Estimates from a network trained on simulations for known or invented materials (not first-principles results):

Crystal	Space group	Functional	Imaginary part of the dielectric function at 633 nm
silver iridium sulfide (AgIr4S8)	C2/m	ML-r2SCAN+rVV10	5.9